These calculated values have been blurred a little, so none is exact

wurtzite zinc oxide in P6_3mc, nearest-neighbor Na(Zn)–V(O) pair | approximate hybrid DFT (HSE06) (remark: a level of Na_Zn may be missing) | binding energy of the complex (positive if bound) for (Na(Zn)–V(O)) (q = -1) formed from Na(Zn) (q = -1) + V(O) (q = 0): 0.19 eV
2H-aluminum nitride, nearest-neighbor Ge(Al)–V(Al) pair | approximate hybrid DFT (HSE06) | acceptor ionization energy (0/-): 1.39 eV
cubic Y2O3 in Ia-3, F on O's site next to a vacancy of Y | approximate hybrid DFT (HSE06) (remark: at or just beyond a band edge in HSE06) | E(2-/4-) - E_VBM: 5.74 eV
rock-salt zirconium nitride in Fm-3m, V(Zr)-mediated Ta(Zr) diffusion | approximate DFT (r2SCAN) | migration barrier for 3D percolation: 4.46 eV
ZrO2 in P21/c, Sc migration by the vacancy mechanism, monoclinic, on Zr's site, paired with a vacancy of Zr, charge -5 | approximate DFT (r2SCAN) (remark: The guest and the vacancy have formal charges of one sign, so they may repel, and be kept together only by the definition) | migration barrier along [0 0 1]: 2.63 eV
corundum (alumina), nearest-neighbor La(Al)–Ti(Al) pair | approximate hybrid DFT (HSE06) | binding energy of the complex (positive if bound) for (La(Al)–Ti(Al)) (q = +3) formed from La(Al) (q = +2) + Ti(Al) (q = +1): -0.8 eV
beta-silicon nitride in P6_3/m, nearest-neighbor Al(Si)–V(N) pair | approximate hybrid DFT (HSE06) | binding energy of the complex (positive if bound) for (Al(Si)–V(N)) (q = 0) formed from Al(Si) (q = -1) + V(N) (q = +1): 1.38 eV
zinc-blende indium phosphide, nearest-neighbor Be(In)–C(P) pair | approximate hybrid DFT (HSE06) | E_CBM - E(-/2-): 1.25 eV
diamond (carbon), nearest-neighbor Ge(C)–O(C) pair | approximate hybrid DFT (HSE06) | acceptor ionization energy (0/-): 3.13 eV
monoclinic hafnium oxide, nearest-neighbor S(O)–H(i) pair | approximate hybrid DFT (HSE06) (remark: S_O–H_i(+7) is lower with its parts further apart; S_O–H_i(+7) may not be converged; the host may rearrange around S_O(+6); S_O(+6) may not be converged; a level of S_O–H_i may be missing) | binding energy of the complex (positive if bound) for (S(O)–H(i)) (q = +7) formed from S(O) (q = +6) + H(i) (q = +1): -1.17 eV
cubic calcium fluoride, nearest-neighbor F(i)–H(i) pair | approximate hybrid DFT (HSE06) | binding energy of the complex (positive if bound) for (F(i)–H(i)) (q = -2) formed from F(i) (q = -1) + H(i) (q = -1): -0.76 eV
BN in P63/mmc, Cu migration by the interstitial mechanism, hexagonal, charge 0, unpaired electrons: 1 | approximate hybrid DFT (HSE06) | ΔEm for migration in the (0 0 1) plane: 0.33 eV
HZO in Pc, nearest-neighbor V(O)–V(Zr) pair, alloy in an ordered configuration | approximate hybrid DFT (HSE06) (remark: v_Zr can rearrange into a lower defect) | binding energy of the complex (positive if bound) for (V(O)–V(Zr)) (q = -3) formed from V(O) (q = +1) + V(Zr) (q = -4): 2.11 eV
zinc-blende gallium arsenide in F-43m, nearest-neighbor Si(Ga)–V(As) pair | approximate hybrid DFT (HSE06) (remark: Si_Ga–v_As can rearrange into a lower defect; v_As can rearrange into a lower defect) | binding energy of the complex (positive if bound) for (Si(Ga)–V(As)) (q = 0) formed from Si(Ga) (q = +1) + V(As) (q = -1): 0.72 eV
zinc-blende ZnS in F-43m, Ag on Zn's site next to Al on Zn's site | approximate hybrid DFT (HSE06) | E(+/0) - E_VBM: 0.18 eV
alpha-quartz silica, nearest-neighbor Mg(Si)–N(O) pair | approximate hybrid DFT (HSE06) (remark: Mg_Si–N_O can rearrange into a lower defect; the host may rearrange around Mg_Si(+1); a lower state of Mg_Si(+1) may be missing) | binding energy of the complex (positive if bound) for p-type limit, EF = Ev: 4.55 eV
IGZO in P2/m, nearest-neighbor H(i)–H(i) pair, alloy in an ordered configuration | approximate hybrid DFT (HSE06) (remark: at or just beyond a band edge in HSE06) | E(2+/0) - E_VBM: 2.77 eV
LiTaO3 in R3c, Pd migration by the interstitial mechanism, rhombohedral, charge 0 | approximate DFT (r2SCAN) (remark: In r2SCAN a form with the displaced host atom further from the guest, or the host further rearranged, lies up to 0.4 eV below the lowest compact form) | ΔEm for migration in the (0 0 1) plane: 0.94 eV
orthorhombic yttrium fluoride in Pnma, Ti(i) diffusion, +2 charge state, unpaired electrons: 2 | approximate DFT (r2SCAN) | migration barrier along [0 1 0]: 1.32 eV
antiferrodistortive strontium titanate, nearest-neighbor F(O)–F(O) pair | approximate hybrid DFT (HSE06) (remark: sensitive to the host's soft mode; the perfect host can distort, which the reference lacks) | binding energy of the complex (positive if bound) for neutral defects: -0.45 eV
anatase titanium dioxide in I4_1/amd, N(i) diffusion, -1 charge state | approximate hybrid DFT (HSE06) | ΔEm for migration in the (0 0 1) plane: 2.23 eV
cuprite cuprous oxide, nearest-neighbor Cl(O)–H(i) pair | approximate hybrid DFT (HSE06) | binding energy of the complex (positive if bound) for (Cl(O)–H(i)) (q = +1) formed from Cl(O) (q = +1) + H(i) (q = 0): 0.73 eV
4H-silicon carbide, nearest-neighbor P(C)–V(Si) pair | approximate hybrid DFT (HSE06) (remark: P_C–v_Si can rearrange into a lower defect) | E(2-/3-) - E_VBM: 2.45 eV
monoclinic gallium oxide, nearest-neighbor Zn(Ga)–V(Ga) pair | approximate hybrid DFT (HSE06) (remark: Zn_Ga–v_Ga(-4) may not be converged; Zn_Ga–v_Ga can rearrange into a lower defect; v_Ga can rearrange into a lower defect) | binding energy of the complex (positive if bound) for (Zn(Ga)–V(Ga)) (q = -4) formed from Zn(Ga) (q = -1) + V(Ga) (q = -3): -0.64 eV